Approximate values from a learned model for known or invented materials (not calculations)

ML-r2SCAN predicts that Sc2Pt3Hf2 (Pbam) has an elastic constant (C11) of 203 GPa.
ML-r2SCAN gives IrPtRh10 (I4/mmm) an elastic constant (C11) of 491 GPa.
ML-r2SCAN predicts that CaAlIn3O7 (Cmme) has an elastic constant (C11) of 246 GPa.
ML-r2SCAN predicts that Sc3Rh2Ag (P4/mmm) has an elastic constant (C11) of 190 GPa.
ML-r2SCAN+rVV10 gives TiVIr9Rh6S26 (C2/m) an elastic constant (C11) of 240 GPa.
ML-r2SCAN gives Sc2SSi2 (C2/m) an elastic constant (C11) of 169 GPa.
ML-r2SCAN predicts that Pt3Ni4Sb2 (C2/m) has an elastic constant (C11) of 264 GPa.
ML-r2SCAN predicts that BeGe2P2 (C2) has an elastic constant (C11) of 166 GPa.
ML-r2SCAN predicts that Nb9VFe3Pt (P4/mmm) has an elastic constant (C11) of 286 GPa.
ML-r2SCAN gives Sc2WYC3 (Cm) an elastic constant (C11) of 267 GPa.
ML-r2SCAN+rVV10 predicts that Co2Ta4Se13 (P3m1) has an elastic constant (C11) of 118 GPa.
ML-r2SCAN gives CaZr2Ga3 (Imma) an elastic constant (C11) of 124 GPa.
ML-r2SCAN predicts that AcS (Fm-3m) has an elastic constant (C11) of 176 GPa.
ML-r2SCAN+rVV10 gives CuAsF7 (P21/c) an elastic constant (C11) of 51 GPa.
ML-r2SCAN predicts that Sr2Ca2Ge5 (I-4) has an elastic constant (C11) of 80 GPa.
ML-r2SCAN+rVV10 predicts that TlSiAsTe (P3m1) has an elastic constant (C11) of 69 GPa.